Within ML-r2SCAN+rVV10, CaSrRh (P3m1) is found to have an estimated band gap of 0.0 eV.
Within ML-DFT-r2SCAN, YIn₉Ba₂ (P4/mmm) is found to have an estimated band gap of 0.0 eV.
YAl3 (Pm-3m) was studied in ML-DFT (LDA), where its estimated band gap equals 0.0 eV.
NaSb27O27 (P4/mmm) was studied in ML-DFT-r2SCAN, where its estimated band gap equals 0.0 eV.
Within ML-DFT-r2SCAN, SrLa₂Pd₄Ge₄ (Immm) is found to have an estimated band gap of 0.0 eV.
La15Si4Te8Rh3 (P4/mmm) was studied in ML-r2SCAN+rVV10, where its estimated band gap equals 0.0 eV.
Within ML-DFT-r2SCAN, Ti₅Mn₄Pd₇Au₄ (C2) is found to have an estimated band gap of 0.0 eV.
Y₂BiTe₂ (P4̄) was studied in ML-DFT-r2SCAN, where its estimated band gap equals 0.0 eV.
CoWO3(BO3) (C2/m) was studied in ML-r2SCAN+U+rVV10, where its estimated band gap equals 1.6 eV.
Within ML-r2SCANh, Li₃V₃OSeSF₁₂ (P4/n) is found to have an estimated band gap of 2.4 eV.
Within ML-r2SCAN+U, Sr₂Pb₂EuPt₃O₈ (P4/mmm) is found to have an estimated band gap of 0.0 eV.
Within ML-DFT-r2SCAN, La₁₂ScAu₃ (P4/mmm) is found to have an estimated band gap of 0.0 eV.